Rough figures, taken from calculations and perturbed at random

At the approximate HSE06 level, the Li_Ga-Sn_Ga pair in β-Ga2O3 in C2/m shows an equilibrium binding energy at the conduction band's bottom of 0.48 eV. At the approximate HSE06 level, a nitrogen vacancy in Si2N2O in Cmc21 (remark: v_N can rearrange into a lower defect; at or just beyond a band edge in HSE06) shows a transition level above valence band (-2/-3) of 6.94 eV. At the approximate HSE06 level, a nearest-neighbor pair of a C_i interstitial and substitutional Ti on the Si sublattice in 4H-SiC shows a binding energy with the Fermi level at mid-gap of 1.29 eV. At the approximate HSE06 level, Mn on Al's site in wurtzite AlN in P63mc shows a 0/-1 level relative to the VBM of 2.22 eV. According to approximate HSE06, Ga migration by the interstitial mechanism in Al2O3 in R-3c (corundum, charge +1) has a migration barrier (in all three dimensions) of 1.24 eV. According to approximate HSE06, substitutional B on the Si site next to Ge on the Si sublattice in β-Si3N4 (remark: some electrons of B_Si–Ge_Si(-3) may be the host's own) has a -1/-3 thermodynamic level (from VBM) of 4.4 eV. According to approximate HSE06, the H_i defect with substitutional Sc on the Hf site as its nearest neighbour in HfO2 in Pca21 has an energy of the 0/-2 transition above the valence band top of 4.38 eV. At the approximate HSE06 level, a complex of a N_O substitution and a Li_i interstitial in wurtzite ZnO shows an energy lowering upon pairing, N_O(0) + Li_i(+1) → N_O–Li_i(+1) of -0.07 eV. At the approximate HSE06 level, the first-neighbour pair formed by one La atom in place of a host Zr atom and Hf at a site normally held by Zr in monoclinic ZrO2 shows a position of the 0/-1 level above the VBM of 0.8 eV. According to approximate HSE06, the nearest-neighbour configuration of the B monovacancy and one C atom in place of a host N atom in bulk hexagonal BN (remark: C_N–v_B(+1) can rearrange into a lower defect; C_N–v_B can rearrange into a lower defect; v_B can rearrange into a lower defect) has a charge-conserving binding energy for C_N(+1) + v_B(0) → C_N–v_B(+1) of 4.96 eV. According to approximate HSE06, one Be atom in place of a host Ga atom adjacent to substitutional Mg on the Ga site in wurtzite GaN has a binding energy of the neutral pair of 0.46 eV. According to approximate HSE06, a vacancy of O next to interstitial H in MgO in Fm-3m (remark: the atom fills the vacancy) has a +3/+1 ionization level above the VBM of 0.88 eV. According to approximate HSE06, interstitial C next to interstitial C in silicon has a binding energy (positive if they attract) (between neutral defects) of 3.19 eV.